InP(110) with a ZrAl3 overlayer; ML-r2SCAN meta-GGA; energy per unit interface area: 0.83 J/m2
Si(111) with a NbPtSi overlayer, with segregated Er; ML-r2SCAN meta-GGA; energy per unit interface area: 0.32 J/m2